| formula | space group | functional | remark | result |
|---|---|---|---|---|
| ZnSe/GaAs0.4375P0.4375Sb0.125 heterostructure, pseudomorphic on InP(110) | - | ML-HSE06+SOC | this method failed a lab check | conduction band offset of the second layer with respect to the first layer -0.15 eV |
| Ca6Bi3O2 (101) surface | I4/mmm | ML-r2SCAN+rVV10 | - | surface energy 0.73 J/m^2 |